Rough figures, taken from calculations and perturbed at random.

At the approximate hybrid DFT (HSE06) level, the interfacial segregation energy relative to bulk In$_{0.25}$Ga$_{0.75}$N for O replacing N at the interface between In$_{0.25}$Ga$_{0.75}$N and the GaN(0001) substrate (2.85×10¹⁴/cm²) is 0.09 eV.
Applied to an interfacial Sb_Ge or Sb_Si defect in the Si$_{0.5}$Ge$_{0.5}$/Si(001) heterostructure (1.69×10¹⁴/cm²) (remark: the alloy is an ordered stand-in), approximate hybrid DFT (HSE06) gives the segregation energy from bulk Si as about 0.09 eV.
If you need the interfacial segregation energy relative to bulk Si$_{0.5}$Ge$_{0.5}$ for interstitial F at the Si$_{0.5}$Ge$_{0.5}$/Si(110) interface (1.19×10¹⁴/cm²) (remark: the alloy is an ordered stand-in), approximate hybrid DFT (HSE06) gives about 0.02 eV.
The approximate DFT (r2SCAN) segregation energy from bulk Ge for interstitial O at the GaAs/Ge(001) interface (1.55×10¹⁴/cm²) (remark: a nearly equal site gives another shift) is about -0.07 eV.
Result for an interfacial Sn_Ge or Sn_Si defect in the Si$_{0.75}$Ge$_{0.25}$/Si(110) heterostructure (0.6×10¹⁴/cm²) (remark: the alloy is an ordered stand-in), approximate DFT (r2SCAN) level, interfacial segregation energy relative to bulk Si$_{0.75}$Ge$_{0.25}$: about 0.0 eV.
Note that the approximate hybrid DFT (HSE06) interfacial segregation energy relative to bulk AlAs for P in place of As at the interface of AlAs on GaAs(001) (1.56×10¹⁴ per cm²) is about 0.0 eV.
With the approximate hybrid DFT (HSE06) functional, the segregation energy from bulk Si for B in place of Ge or Si at the interface of Si0.75Ge0.25 on Si(001) (1.69×10¹⁴ per cm²) (remark: the alloy is an ordered stand-in) works out to -0.15 eV.
Density functional theory with approximate hybrid DFT (HSE06) puts the interfacial segregation energy relative to bulk Al$_{0.25}$Ga$_{0.75}$N for P replacing N at the interface between Al$_{0.25}$Ga$_{0.75}$N and the GaN(0001) substrate (2.85×10¹⁴/cm²) at about -0.32 eV.
If you need the interfacial segregation energy relative to bulk Si$_{0.5}$Ge$_{0.5}$ for an interfacial P_Ge or P_Si defect in the Si$_{0.5}$Ge$_{0.5}$/Si(110) heterostructure (1.19×10¹⁴/cm²) (remark: the alloy is an ordered stand-in), approximate hybrid DFT (HSE06) gives about 0.04 eV.
